Estimates, from a fitted model

Columns: ML-estimated κ_L [W/(m K)]; ML-estimated Debye temperature [kelvins]
Eu0.95Hg2B1.25Fe0.75 = 2.6 199
ErCd2Sb2 = 1.7 198
Te0.82Se0.18 = 1.2 151
Na2ZnSnTe4 = 0.46 153
CrRbS2 = 3.6 318
Ba5Al2Sb6 = 0.79 190
Ba0.368Sr0.552Fe4Sb12.04 = 1.7 290
NiTe3 = 3.0 212
CoCu2GeTe4 = 4.0 217
Sr4Si5Pt5 = 2.7 256
Ir6In32O21 = 3.8 253
FeSnGe (No. 216) = 3.7 341
Ag0.45Cu0.55InTe2 = 2.0 177
Pr2Ni7As4 = 3.3 348
Eu2ZnGe2 = 2.0 239
Ag3CdCo7 = 3.5 294
CoSi0.96Ge0.04 = 8 614
Ta0.98V0.02Co2Te2 = 3.8 210
Cu2Ga0.12Ge0.88Se3 (No. 44) = 2.1 243
RuGe0.45Sb2Te0.55 = 1.9 254
K4Hf3Se15 = 1.3 176
Zn0.9Fe0.1Se = 7.2 261
YbCa2Bi2 = 1.9 181
CsNi2P2 = 4.2 246
Mg3Sb1.5Bi0.4802In0.0098Te0.01 = 0.78 206
Rb2SbTe2 = 0.44 127
TaMn2Sb12 = 1.4 234
Cu0.0095Ag0.0005Bi2Te2S = 0.9 167
Fe0.8Co0.2Ge2 = 3.5 419